Ti₀.₆₆Hf₀.₂₃Nb₀.₁₁O₂.₀₅₅ glass was studied in ML-r2SCAN+rVV10 (remark: a learned potential made the glass), where its E-modulus equals 124 GPa.

Au₈In₂Al₃(110) surface [#65] was studied in ML-r2SCAN, where its surface energy γ equals 0.79 J m-2.

Within ML-r2SCAN, ordered Mg₀.₅Zn₀.₅ [#62] is found to have a bulk modulus of 56 GPa.

YAg/Ge(111) was studied in ML-r2SCAN with HSE06 band edges (remark: this method failed a lab check), where its n-type barrier height equals 0.34 eV.

Mo at infinite dilution in fcc Ru was studied in ML-r2SCAN, where its impurity solution energy relative to its pure element equals -0.38 eV.

Within ML-r2SCAN, Ca₄HfPb₂C₄O₁₆ [#6] (temp. 300 K) is found to have a κ_lat without phonon-isotope scattering of 0.92 W/(m K).

Within ML-r2SCAN, GaInGeS [R3m] is found to have an ε_∞ (r2SCAN) of 11.5.

Within ML-HSE06 on a learned potential's paths, Ta migration by the vacancy mechanism in Sr2IrTaO6 [Fm-3m] (charge: 2, path: the easiest) is found to have a migration barrier of 3.45 eV.